Properties predicted by machine learning (not first-principles results)

ML-DFT (r2SCAN) run on Sc8YTe6 (space group I4/m, tetragonal), neutral point defect V_Te, Te-rich conditions finished: energy of formation = 3.93 eV
ML-RPBE run on CaTeAl (space group Pnma, orthorhombic), (101) surface finished: DFT-RPBE CO adsorption energy = -0.78 eV
ML-DFT (r2SCAN) run on YbLuHf2P4 (space group R-3m), (0001) surface finished: surface formation energy = 1.82 J/m2
ML-DFT (r2SCAN) run on In7CuLa2 (space group R3, rhombohedral) finished: shear modulus G = 24.4 GPa
ML-r2SCAN+rVV10 with HSE06 band edges run on YGe3(010) on top of potassium hydride (100) (remark: this method failed a lab check) finished: φBn = 0.73 eV
ML-DFT (r2SCAN) run on La2TiPd3Sc4 (space group P-4m2) finished: free-carrier plasma frequency = 2.24 eV
ML-hybrid DFT (HSE06) run on CaS (space group P63mc), F on S's site (remark: further charges may be stable) finished: (+1/0) thermodynamic transition level above the valence band edge = 3.47 eV
ML-DFT (r2SCAN) run on InTaSe (space group P4/nmm, tetragonal) finished: electron-phonon resistivity at 300 K = 60 μΩ-cm